Task: estimate the ML-r2SCAN result for Y2RhSi (P21/m).
Answer: absorption of a small sphere in water (700 to 1350 nm) 5.38 μm²/μm³

Task: estimate the ML-r2SCAN result for LaCaAg10 (Pmmm).
Answer: absorption of a small sphere in water (700 to 1350 nm) 3.63 μm²/μm³